La2SeTeF2 [No. 99]
functional: ML-r²SCAN shifted to the HSE06 gap
direct-transition absorption coefficient α(589 nm): 0.8 per μm

C4H2PdN2O5S [No. 4]
functional: ML-r²SCAN+rVV10 shifted to the HSE06 gap
direct-transition absorption coefficient α(589 nm): 0.0 per μm